Machine-learning estimates, not calculations

When a nearest-neighbor pair of a beryllium interstitial and iron substituting for aluminum in alpha-Al2O3 is calculated with estimated HSE06 (remark: shallow levels aren't counted), the ε(+3/+2) referenced to the valence band edge is 0.26 eV.
We ran ML-estimated HSE06 on Be on Hf's site next to interstitial N in monoclinic HfO2 in P21/c and found that its binding energy evaluated at the conduction band's bottom is -0.75 eV.
When a H_i interstitial next to a Mn interstitial in diamond cubic Si in Fd-3m is calculated with surrogate HSE06 (remark: shallow levels aren't counted), the +1/0 ionization level above the VBM is 0.67 eV.
When interstitial Li paired with an extra, interstitial O atom in β-Ga2O3 is calculated with ML-predicted HSE06, the Fermi-level-dependent binding energy at the conduction band's bottom is 1.68 eV.
When a Na interstitial beside Cl replacing a C atom in 4H-SiC is calculated with ML-HSE06, the binding energy of the +4 complex is -1.29 eV.
When B_i^+1 in bixbyite Y2O3 is calculated with ML-predicted HSE06, the hopping barrier for long-range diffusion is 1.66 eV.
We ran estimated HSE06 on the first-neighbour pair formed by the Sr-on-Al substitution and Fe occupying one Al site in wurtzite AlN and found that its binding energy (positive if they attract) (between neutral defects) is 0.5 eV.
We ran surrogate HSE06 on the 1NN complex of the W-on-Hf substitution with S substituting for O in Hf0.5Zr0.5O2 in hafnia's polar orthorhombic form, with Hf and Zr in alternate (001) planes and found that its binding energy evaluated at the host's own trapped hole's level is -1.61 eV.
When the Ba_Zr-W_Zr pair in monoclinic ZrO2 in P21/c is calculated with surrogate HSE06, the binding energy (positive if they attract) (between neutral defects) is 4.46 eV.
We ran ML-r2SCAN on Nb on Ga moving with a neighbouring V_Ga [-1] in GaAs in F-43m (zinc-blende) and found that its rate-limiting migration barrier is 2.07 eV.
When a pair made of a Ga-for-Si substitution and a vanadium interstitial defect in α-quartz SiO2 in P3221 is calculated with estimated DFT-HSE06, the binding energy (positive if they attract) (Fermi level at the valence band's top) is 1.43 eV.
We ran ML-predicted HSE06 on the nearest-neighbour configuration of interstitial Ga and one Hf atom in place of a host Ga atom in wurtzite GaN and found that its neutral complex dissociation energy is 0.65 eV.
We ran estimated HSE06 on the Cl_N-Cl_O pair in sinoite (Si2N2O) (remark: shallow levels aren't counted) and found that its transition level above valence band (-1/-3) is 6.26 eV.